Machine-learning estimates, not calculations

Calculations on a Fe–C defect pair ($\mathrm{Fe_{i}}$–$\mathrm{C_{O}}$) in anatase titanium(IV) oxide in I4$_{1}$/amd with surrogate HSE06 (remark: shallow levels aren't counted) yield a transition level above valence band (+4/+2) of 2.89 eV. With estimated HSE06, we obtain for Co hopping between interstitial positions in monoclinic hafnium dioxide (q = +1) a migration barrier of 3.03 eV.